Calculated results with some random noise added

According to approximate HSE06, Mg on Ga's site next to a vacancy of Ga in zinc-blende GaAs (remark: Mg_Ga–v_Ga can rearrange into a lower defect) has a E(-2/-3) − E_VBM of 0.98 eV.
At the approximate HSE06 level, one Sc atom in place of a host Si atom in the first coordination shell of As at a site normally held by Si in 4H-SiC shows a +1/0 charge-state transition energy above the VBM of 0.27 eV.
According to approximate HSE06, a Ca_Al substitution next to a H interstitial in 2H-AlN has a +1/0 thermodynamic level (from VBM) of -0.19 eV.
According to approximate HSE06, nitrogen on the silicon site in silicon has a ε(+1/0) − E_V of 0.03 eV.
At the approximate HSE06 level, Zn on the Al sublattice paired with one Ca atom in place of a host Al atom at nearest-neighbour distance in alpha-Al2O3 (R-3c) shows a -1/-2 ionization level above the VBM of 1.37 eV.
At the approximate HSE06 level, Be at a Ga site in beta-Ga2O3 shows a E(+1/0) − E_VBM of 1.08 eV.
According to approximate HSE06, a nearest-neighbor pair of a V_W vacancy and a N atom occupying a Se site in 2H-WSe2 has a location of ε(-2/-3) above the valence band edge of 1.31 eV.
At the approximate HSE06 level, the first-neighbour pair formed by an interstitial K atom and C occupying one O site in alpha-quartz SiO2 (remark: C_O–K_i(+3) may not be converged; C_O–K_i(+2) may not be converged; the host may rearrange around C_O–K_i(+3)) shows a thermodynamic +3/+2 level above the valence band of 1.19 eV.
At the approximate HSE06 level, C on O's site in HfZrO4 (Pc) (an ordered alloy) (remark: the host may rearrange around C_O(+4)) shows a ε(+4/+3) referenced to the valence band edge of 3.35 eV.
According to approximate HSE06, a nearest-neighbor pair of scandium replacing a hafnium atom and a La_Hf substitution in monoclinic HfO2 (P21/c) (remark: the host may rearrange around La_Hf–Sc_Hf(0)) has a 0/-2 thermodynamic level (from VBM) of 1.7 eV.
According to approximate HSE06, N in place of one O atom next to Zn substituting for Sn in rutile SnO2 (P42/mnm) (remark: N_O–Zn_Sn(+5) may not be converged) has a transition level above valence band (+5/+3) of 0.31 eV.
At the approximate HSE06 level, a complex of a Mn_Ga substitution and interstitial gallium in wurtzite GaN (remark: Mn_Ga–Ga_i(+2) has rearranged away from the named sites; Mn_Ga–Ga_i(+1) has rearranged away from the named sites) shows a ε(+2/+1) referenced to the valence band edge of 2.99 eV.